Task: estimate the ML-r2SCAN+rVV10 result for BiGeTe$_2$ (No. 166) (remark: without LO-TO splitting).
Answer: highest zone-center phonon 144 cm-1